Machine-learning estimates for possibly hypothetical materials

We ran ML-r²SCAN on Ta$_5$Al$_2$C$_3$ (R$\bar{3}$m) and found that its shear modulus is 154 GPa.

We ran ML-r²SCAN on a neutral Zn vacancy in Ca2AuZn3 (Pmm2) (Zn-rich) and found that its formation energy is 0.9 eV.

We ran ML-r²SCAN on CsRbZrTe$_3$ (P2$_1$/c) and found that its electronic permittivity by r2SCAN is 5.9.

When the (100) face of zircon (ZrSiO$_4$) (from the bulk band edges) is calculated with ML-r²SCAN, the ionization energy is 8.2 eV.

When Rb$_3$NaTiO$_4$ (P2$_1$/c) is calculated with ML-PBEsol+U (remark: without LO-TO splitting), the highest zone-center phonon frequency is 759 cm-1.

When amorphous Si$_{0.83}$Sr$_{0.17}$O$_{1.24}$N$_{0.39}$ is calculated with ML-r2SCAN with HSE06's shift (remark: a learned potential made the glass; this method failed a lab check), the predicted Tauc gap is 5.5 eV.

We ran ML-r²SCAN on amorphous Si$_{0.7}$Ta$_{0.3}$O$_{1.81}$N$_{0.22}$ (remark: a learned potential made the glass) and found that its predicted gap with tail states is 3.0 eV.

We ran ML-r²SCAN on the (211) face of La$_2$Cu$_2$Rh (P4/mbm) and found that its surface energy is 0.9 J/m2.